{"formula": "glassy Pt-Ti-Zr (28 at.% Ti and 28 at.% Zr, balance Pt)", "xc": "ML-r²SCAN", "remark": "a learned potential made the glass", "mass density (ρ) [g/cc]": 11.30}
{"formula": "zinc germanium boron oxide glass (Ge/(Zn+Ge+B) = 0.39, B/(Zn+Ge+B) = 0.21)", "xc": "ML-r2SCAN+rVV10", "remark": "a learned potential made the glass", "mass density (ρ) [g/cc]": 4.34}
{"formula": "Sb-Te-Se-As glass (31 at.% Te, 25 at.% Se and 9 at.% As, balance Sb)", "xc": "ML-r2SCAN+rVV10", "remark": "a learned potential made the glass", "mass density (ρ) [g/cc]": 5.54}
{"formula": "Te-Ge-Ag glass (20 at.% Ge and 8 at.% Ag, balance Te)", "xc": "ML-r2SCAN+rVV10", "remark": "a learned potential made the glass", "mass density (ρ) [g/cc]": 5.84}
{"formula": "glassy Co-B-Zr (18 at.% B and 5 at.% Zr, balance Co)", "xc": "ML-r²SCAN", "remark": "a learned potential made the glass", "mass density (ρ) [g/cc]": 8.29}
{"formula": "Ge-Te-Sb-Se glass (24 at.% Te, 19 at.% Sb and 16 at.% Se, balance Ge)", "xc": "ML-r2SCAN+rVV10", "remark": "a learned potential made the glass", "mass density (ρ) [g/cc]": 5.42}
{"formula": "amorphous Si43Hf35W22 oxide", "xc": "ML-r2SCAN+rVV10", "remark": "a learned potential made the glass", "mass density (ρ) [g/cc]": 5.13}
{"formula": "amorphous Al46Y22B18Zr14 oxide", "xc": "ML-r2SCAN+rVV10", "remark": "a learned potential made the glass", "mass density (ρ) [g/cc]": 3.91}
{"formula": "IGZO glass (Ga:Zn:In = 59:31:10)", "xc": "ML-r2SCAN+rVV10", "remark": "a learned potential made the glass", "mass density (ρ) [g/cc]": 5.48}
{"formula": "amorphous Pd72Zr17Al11 oxide", "xc": "ML-r2SCAN+rVV10", "remark": "a learned potential made the glass", "mass density (ρ) [g/cc]": 5.70}
{"formula": "SiAlYON glass (22.9 at.% Si, 14.3 at.% Al, 3.7 at.% Y, 31.9 at.% O and 27.2 at.% N)", "xc": "ML-r2SCAN+rVV10", "remark": "a learned potential made the glass", "mass density (ρ) [g/cc]": 3.18}
{"formula": "scandium germanium tantalum oxide glass (Ge/(Sc+Ge+Ta) = 0.29, Ta/(Sc+Ge+Ta) = 0.22)", "xc": "ML-r2SCAN+rVV10", "remark": "a learned potential made the glass", "mass density (ρ) [g/cc]": 5.14}